Task: estimate the ML-GW (G0W0@r2SCAN) result for ThGa3Zr4TeS23 (Pm).
Answer: predicted bandgap 2.1 eV

Q: What does an ML model of the study of adsorption in HSE06+D4 (starting from r2SCAN's structures) give for the (100) surface of Ba3BAs3 (Pnma)?
A: The ΔE_ads(CO) at the HSE06-D4 level is -0.5 eV.

Task: estimate the ML-HSE06 result for Sc substituting for Zr (Sc_{Zr}) in monoclinic Pb3ZrTi2O9 (lead zirconium titanium oxide) (Cm) (remark: further charges may be stable).
Answer: (0/+1) charge transition level above the VBM 0.1 eV

Q: What does an ML model of a learned potential give for glassy Si12As40Sb16Te27Se5?
A: The mass per unit volume is 5.0 g/cm3.